Surrogate-model predictions

ML-estimated HSE06 gives one Ga atom in place of a host Ge atom next to the Mg-on-Ge substitution in rutile GeO2 in P42/mnm (remark: shallow levels aren't counted) a ε(-1/-2) − E_V of 1.3 eV.
estimated HSE06 predicts that the nearest-neighbour pair of B on the Al sublattice and K substituting for Al in wurtzite AlN (remark: shallow levels aren't counted) has a E(+2/+1) − E_VBM of 0.32 eV.
surrogate HSE06 predicts that a single Cl interstitial paired with the Si monovacancy at nearest-neighbour distance in 4H-SiC in P63mc (remark: shallow levels aren't counted) has a transition level above valence band (-2/-3) of 2.92 eV.
estimated HSE06 gives a complex of the Cl-on-O substitution and interstitial Na at nearest-neighbour separation in alpha-Al2O3 in R-3c (remark: shallow levels aren't counted) a +2/0 ionization level above the VBM of 6.95 eV.
ML-predicted HSE06 gives substitutional Nb on the Ga sublattice next to a Sn_Ga substitution in hexagonal GaN (remark: shallow levels aren't counted) a transition level above valence band (+3/+2) of 1.61 eV.
ML-predicted HSE06 gives a complex of C substituting for S and C occupying one S site at nearest-neighbour separation in 2H-WS2 in P63/mmc (remark: shallow levels aren't counted) a position of the -1/-2 level above the VBM of 1.25 eV.
estimated HSE06 predicts that substitutional C on the O site paired with La on the Ga sublattice at nearest-neighbour distance in beta-Ga2O3 in C2/m (remark: shallow levels aren't counted) has a location of ε(+1/0) above the valence band edge of 2.87 eV.
ML-estimated HSE06 gives the V_O-Na_i complex in α-quartz SiO2 (remark: shallow levels aren't counted) a (+3/+1) level measured from the valence band maximum of 1.65 eV.
estimated HSE06 predicts that the Be_Ge-F_Si complex in SiGe, ordered as zinc blende (the real alloy is random) (remark: shallow levels aren't counted) has a 0/-1 level relative to the VBM of 0.69 eV.
surrogate HSE06 gives the Al_In-Sc_Ga complex in crystalline InGaZnO4, with Ga and Zn ordered in rows (remark: shallow levels aren't counted) an energy of the +1/0 transition above the valence band top of 0.1 eV.
ML-HSE06 predicts that Mo at a site normally held by Sn immediately neighbouring Nb on the Sn sublattice in rutile SnO2 in P42/mnm (remark: shallow levels aren't counted) has a +2/+1 level, VBM-referenced of 2.23 eV.
surrogate HSE06 gives a complex of a Cu atom at an interstitial site and a Cu_i interstitial in monoclinic HfO2 in P21/c (remark: shallow levels aren't counted) a position of the +2/0 level above the VBM of 4.41 eV.
ML-HSE06 gives interstitial O directly beside a single Y atom replacing Zr in monoclinic ZrO2 (remark: shallow levels aren't counted) a (+2/+1) level measured from the valence band maximum of 0.43 eV.
ML-estimated HSE06 gives Li in place of one Mg atom beside Ge at a Mg site in MgO in Fm-3m (remark: shallow levels aren't counted) a position of the -1/-2 level above the VBM of 6.5 eV.
ML-estimated HSE06 predicts that the Be_Hf-Ti_Hf pair in Hf0.5Zr0.5O2 in hafnia's polar orthorhombic form, with Hf and Zr in alternate (001) planes (remark: shallow levels aren't counted) has a +2/+1 level relative to the VBM of 0.5 eV.
ML-estimated HSE06 gives the In_Ga-Ta_Ga complex in cubic GaAs (remark: shallow levels aren't counted) a location of ε(+1/0) above the valence band edge of 0.94 eV.
surrogate HSE06 predicts that a complex of a Ge_La substitution and Sn in place of one La atom in hexagonal La2O3 (remark: shallow levels aren't counted) has a transition level for -2/-4 relative to the VBM of 4.54 eV.
ML-predicted HSE06 gives the 1NN complex of the Sb-on-Ti substitution with the Ba_Ti substitutional defect in rutile TiO2 in P42/mnm (remark: shallow levels aren't counted) a thermodynamic +1/-1 level above the valence band of 0.97 eV.
surrogate HSE06 gives Si on B's site next to Ta on B's site in bulk hexagonal BN (remark: shallow levels aren't counted) a transition level above valence band (+1/0) of 3.14 eV.
estimated HSE06 predicts that the Ni_i defect paired with interstitial C at nearest-neighbour distance in C in Fd-3m (remark: shallow levels aren't counted) has a ε(0/-1) referenced to the valence band edge of 3.75 eV.
ML-estimated HSE06 predicts that a nearest-neighbor pair of interstitial O and a Nb atom occupying a Ca site in CaF2 in Fm-3m (remark: shallow levels aren't counted) has a position of the -2/-3 level above the VBM of 9.43 eV.
surrogate HSE06 predicts that Ca occupying one In site adjacent to the Ag_In substitutional defect in bixbyite In2O3 (remark: shallow levels aren't counted) has a location of ε(-1/-2) above the valence band edge of 1.7 eV.
ML-estimated HSE06 predicts that a Mo atom occupying a B site paired with Se on the As site in cubic BAs in F-43m (remark: shallow levels aren't counted) has a thermodynamic 0/-1 level above the valence band of 1.6 eV.